ML-RPBE gives a (0001)-oriented trigonal LiScZrTiTe6 surface (space group P312) an adsorption energy of atomic hydrogen at the GGA-RPBE level of 0.90 eV. ML-DFT (r2SCAN) predicts that amorphous Fe75Ta13Si12 (remark: a learned potential made the glass; the modulus is about 15% above a fully relaxed glass's) has an elastic modulus (E) of 155 GPa.